1. In0.3125Ga0.6875As0.75Sb0.25/Hg0.125Zn0.125Mg0.75S0.6875Se0.3125 interface, pseudomorphic on In0.3125Ga0.6875Sb(001): ML-HSE06+SOC (remark: this method failed a lab check) band offset CBM(Hg0.125Zn0.125Mg0.75S0.6875Se0.3125) − CBM(In0.3125Ga0.6875As0.75Sb0.25) 0.68 eV
2. Tm3Ni6Ga2 (Im-3m): ML-r²SCAN room-temperature resistivity 87 μΩ·cm
3. SrY2PtO6 (P21/c): ML-r2SCAN, quasi-harmonic to first order mean linear thermal expansion coefficient at 300 K from r2SCAN 7.7 ppm/°C
4. AlLaBaO4 (P21/m, #11): ML-r²SCAN (remark: without LO-TO splitting) highest Γ-point phonon frequency 789 cm^-1
5. amorphous HfO2–Ti3Bi interface: ML-r²SCAN (remark: a learned potential made the glass; this method failed a lab check) effective work function (EWF) 3.53 eV
6. Mg2Cu5GeB2 (P4/mbm), (110) surface: an ML model of the study of adsorption in HSE06+D4 (starting from r2SCAN's structures) ΔE_ads of H (HSE06-D4) -0.50 eV
7. amorphous Si51Y41Ta8 oxynitride with 30% N: ML-r²SCAN (remark: a learned potential made the glass) formation energy -2.69 eV/atom
8. amorphous HfSiO4–largely disordered ScTc interface: ML-r²SCAN (remark: a learned potential made the glass; this method failed a lab check) effective work function (EWF) 3.76 eV